| compound | symmetry | theory | ρλ along the worst axis [×10⁻¹⁶ Ω m²] |
|---|---|---|---|
| Co$_7$B$_3$ | P6$_3$mc | ML-r²SCAN | 19.4 |